* monoclinic Mg2Bi2TeSe4 [C2/m, No. 12], (100) surface plane: ML-r2SCAN+rVV10 ionization energy 5.34 eV
* Fr2PdCl6 [Fm-3m], Pd vacancy: ML-r2SCAN+rVV10 with HSE06 band edges (remark: further charges may be stable) transition level above valence band (+1/0) 1.16 eV
* bilayer MnBi2Te4: ML-r2SCAN+rVV10 (remark: this method failed a lab check) work of separation 0.301 J/m²
* PtSn4/diamond(111) stack: ML-r2SCAN with HSE06 band edges (remark: this method failed a lab check) electron barrier 4.18 eV
* rhombohedral BeGaAsSe [R3m, No. 160]: ML-r2SCAN+rVV10 static dielectric constant 10.0
* Ca5Ni2Sb6O24 [P-31m]: ML-DFT (PBEsol) bulk modulus 113 GPa
* amorphous Ge23As14S63: ML-HSE06 hybrid DFT (remark: a learned potential made the glass) estimated gap without tail states 2.96 eV
* Si1−xGex (x = 0.875)–Si0.34375Ge0.625Sn0.03125 heterointerface, coherently strained to (001)-oriented AlAs: ML-HSE06 + SOC (remark: this method failed a lab check) hole barrier from the first layer into the second 0.12 eV
* monoclinic Sr4Zr3TiO12 [Pm, No. 6]: ML-r2SCANh electronic permittivity 4.28
* monoclinic Rh3Sn2Ge [P21/c, No. 14], (100) surface plane: ML-RPBE adsorption energy of CO by RPBE -1.26 eV
* rhombohedral CdAlSbTe [R3m, No. 160], In substituting for Cd: ML-DD-RSH-CAM (remark: further charges may be stable) transition level above valence band (0/-1) 1.82 eV
* In0.5625Al0.1875Ga0.25As–In0.125Al0.875As0.8125P0.1875 heterointerface, coherently strained to (001)-oriented InP: ML-HSE06 + SOC (remark: this method failed a lab check) hole barrier from the first layer into the second 0.28 eV
* amorphous Hf49Al29Mg22 oxide: ML-r2SCAN with HSE06's shift (remark: a learned potential made the glass; this method failed a lab check) estimated Tauc gap 5.69 eV
* LaxY1−xScO3 (x = 0.5)–lead metastannate heterointerface, coherently strained to (001)-oriented BiSc0.25In0.75O3: an ML model of a dielectric-dependent hybrid + SOC (remark: this method failed a lab check) hole barrier from the first layer into the second -0.53 eV
* orthorhombic CdSiAs2 [Pca21, No. 29], Si on the Cd site: ML-r2SCAN+rVV10 with HSE06 band edges (remark: further charges may be stable) transition level above valence band (+1/0) 0.93 eV
* orthorhombic KHgAsO4 [Cmcm, No. 63], (010) surface plane: ML-r2SCAN meta-GGA surface energy 0.33 J/m²
* La on c-BN(110): ML-r2SCAN meta-GGA interface energy 1.87 J/m²
* ZrIr3/F-terminated diamond(110) stack: ML-r2SCAN meta-GGA interface energy -2.70 J/m²
* monoclinic La2MoO6 [C2/c, No. 15], (111) surface plane: ML-r2SCAN meta-GGA ionization energy 6.11 eV
* Si0.65625Ge0.34375/Si0.0625Ge0.9375 on Si(110): ML-HSE06 + SOC (remark: this method failed a lab check) hole barrier from the first layer into the second -0.64 eV
* cubic Ni2OsRh [Fm-3m, No. 225], (110) surface plane: ML-DFT (PBEsol) surface energy 2.56 J/m²
* Ti3Pt5/gallium arsenide (110) stack: ML-r2SCAN with HSE06 band edges (remark: this method failed a lab check) electron barrier 0.55 eV
* GaAs0.25P0.75/In0.3125Ga0.6875P on GaP(001): ML-HSE06 + SOC (remark: this method failed a lab check) electron barrier from the first layer into the second -0.09 eV
* Nb3I7Br [P1]: ML-HSE06 hybrid DFT estimated band gap 0.91 eV